formula  theory  remark  work of separation [J/m2]
bilayer ZrOsSe4  ML-r²SCAN+rVV10  this method failed a lab check  0.338